According to ML-r2SCAN+rVV10, P2Te3 (P-3m1, #164) (temperature: 300) has a Tr(κ_L)/3 of the isotopically pure material at room temperature (BTE, r2SCAN functional) of 1.89 W m⁻¹ K⁻¹.
According to ML-r2SCAN+U, the copper thorium fluoride CuThF6 (R-3, #148) (at T = 300 K) has a κ_L (isotopically pure) of 2.21 W m⁻¹ K⁻¹.